Properties predicted by machine learning for materials that may not exist.

According to ML-r²SCAN shifted to the HSE06 gap, zirconium molybdate (space group P-3m1) has a maximum theoretical PV efficiency for a 0.5-micrometer-thick absorber (direct absorption only) of 0 %.

At the ML-r²SCAN shifted to the HSE06 gap level, OsPr3O7 (space group Cmcm) shows a maximum theoretical PV efficiency for a 0.5-micrometer-thick absorber (direct absorption only) of 9 %.

At the ML-r²SCAN shifted to the HSE06 gap with spin–orbit coupling level, Sb8Te7SeCl8 (space group Pmn2_1) shows a maximum theoretical PV efficiency for a 0.5-micrometer-thick absorber (direct absorption only) of 25 %.

At the ML-r²SCAN+rVV10 shifted to the HSE06 gap level, AgMg3Li3Na2Br12 (space group Imma) shows a maximum theoretical PV efficiency for a 0.5-micrometer-thick absorber (direct absorption only) of 0 %.

At the ML-r²SCAN+rVV10 shifted to the HSE06 gap level, Ag2CaGeSe3S (space group Cm) shows a maximum theoretical PV efficiency for a 0.5-micrometer-thick absorber (direct absorption only) of 13 %.

According to ML-r²SCAN shifted to the HSE06 gap, RaSeO3 (space group Pnma) has a maximum theoretical PV efficiency for a 0.5-micrometer-thick absorber (direct absorption only) of 0 %.

At the ML-r²SCAN+rVV10 shifted to the HSE06 gap level, C11H8N3NiIn4 (space group P-1) shows a maximum theoretical PV efficiency for a 0.5-micrometer-thick absorber (direct absorption only) of 16 %.

At the ML-r²SCAN shifted to the HSE06 gap with spin–orbit coupling level, CaRb4Cl6 (space group R-3c) shows a maximum theoretical PV efficiency for a 0.5-micrometer-thick absorber (direct absorption only) of 0 %.

At the ML-r²SCAN shifted to the HSE06 gap level, Np3CdRb2O12 (space group C2/c) shows a maximum theoretical PV efficiency for a 0.5-micrometer-thick absorber (direct absorption only) of 2 %.

According to ML-r²SCAN shifted to the HSE06 gap with spin–orbit coupling, AuScS3 (space group R3c) has a maximum theoretical PV efficiency for a 0.5-micrometer-thick absorber (direct absorption only) of 28 %.

At the ML-r²SCAN+U shifted to the HSE06 gap level, AlFe2Ca2F11 (space group P3_2) shows a maximum theoretical PV efficiency for a 0.5-micrometer-thick absorber (direct absorption only) of 0 %.

At the ML-r²SCAN shifted to the HSE06 gap level, TaGaCa2O6 (space group Fm-3m) shows a maximum theoretical PV efficiency for a 0.5-micrometer-thick absorber (direct absorption only) of 0 %.

At the ML-r²SCAN+rVV10 shifted to the HSE06 gap level, Tl2SeHCl (space group P2_1/m) shows a maximum theoretical PV efficiency for a 0.5-micrometer-thick absorber (direct absorption only) of 16 %.

According to ML-r²SCAN shifted to the HSE06 gap, La3Cs2Te3H5O5 (space group P-1) has a maximum theoretical PV efficiency for a 0.5-micrometer-thick absorber (direct absorption only) of 10 %.

At the ML-r²SCAN shifted to the HSE06 gap with spin–orbit coupling level, CaSb2S4 (space group C2) shows a maximum theoretical PV efficiency for a 0.5-micrometer-thick absorber (direct absorption only) of 17 %.

At the ML-r²SCAN+rVV10 shifted to the HSE06 gap level, AgRb5Cl4 (space group I4/mmm) shows a maximum theoretical PV efficiency for a 0.5-micrometer-thick absorber (direct absorption only) of 15 %.

According to ML-r²SCAN shifted to the HSE06 gap, CaP5 (space group P6_3cm) has a maximum theoretical PV efficiency for a 0.5-micrometer-thick absorber (direct absorption only) of 20 %.

At the ML-r²SCAN+rVV10 shifted to the HSE06 gap level, Sr2AtBrF2 (space group P4mm) shows a maximum theoretical PV efficiency for a 0.5-micrometer-thick absorber (direct absorption only) of 0 %.

According to ML-r²SCAN+rVV10 shifted to the HSE06 gap, Sb3Rh2S3Br9 (space group P3m1) has a maximum theoretical PV efficiency for a 0.5-micrometer-thick absorber (direct absorption only) of 16 %.

At the ML-r²SCAN+U shifted to the HSE06 gap level, InCoLaO5 (space group P2_1/c) shows a maximum theoretical PV efficiency for a 0.5-micrometer-thick absorber (direct absorption only) of 9 %.

According to ML-r²SCAN+rVV10 shifted to the HSE06 gap, InGePaCl6 (space group P-31c) has a maximum theoretical PV efficiency for a 0.5-micrometer-thick absorber (direct absorption only) of 7 %.

According to ML-r²SCAN+rVV10 shifted to the HSE06 gap, C16H23F3O5 (space group P1) has a maximum theoretical PV efficiency for a 0.5-micrometer-thick absorber (direct absorption only) of 0 %.

At the ML-r²SCAN shifted to the HSE06 gap level, Ba3LaV3O12 (space group Cm) shows a maximum theoretical PV efficiency for a 0.5-micrometer-thick absorber (direct absorption only) of 0 %.

At the ML-r²SCAN shifted to the HSE06 gap level, TlK3Cs2F6 (space group C2/m) shows a maximum theoretical PV efficiency for a 0.5-micrometer-thick absorber (direct absorption only) of 0 %.

At the ML-r²SCAN+U shifted to the HSE06 gap level, Mn4YDy3O14 (space group P2/m) shows a maximum theoretical PV efficiency for a 0.5-micrometer-thick absorber (direct absorption only) of 7 %.

At the ML-r²SCAN shifted to the HSE06 gap level, UAgRbS3 (space group Cmcm) shows a maximum theoretical PV efficiency for a 0.5-micrometer-thick absorber (direct absorption only) of 10 %.

According to ML-r²SCAN+rVV10 shifted to the HSE06 gap, BiAgSrTe3 (space group P2_1/m) has a maximum theoretical PV efficiency for a 0.5-micrometer-thick absorber (direct absorption only) of 22 %.

At the ML-r²SCAN+rVV10 shifted to the HSE06 gap level, BaCa5S6 (space group P21/m) shows a maximum theoretical PV efficiency for a 0.5-micrometer-thick absorber (direct absorption only) of 0 %.

According to ML-r²SCAN+rVV10 shifted to the HSE06 gap, Y2OBr3 (space group C2/m) has a maximum theoretical PV efficiency for a 0.5-micrometer-thick absorber (direct absorption only) of 24 %.

According to ML-r²SCAN+rVV10 shifted to the HSE06 gap, C13H21NO2S2 (space group P2_1) has a maximum theoretical PV efficiency for a 0.5-micrometer-thick absorber (direct absorption only) of 0 %.

At the ML-r²SCAN+rVV10 shifted to the HSE06 gap level, PuAgCl6 (space group C2/m) shows a maximum theoretical PV efficiency for a 0.5-micrometer-thick absorber (direct absorption only) of 27 %.

According to ML-r²SCAN+U shifted to the HSE06 gap, TiV2O4 (space group Fd-3m) has a maximum theoretical PV efficiency for a 0.5-micrometer-thick absorber (direct absorption only) of 12 %.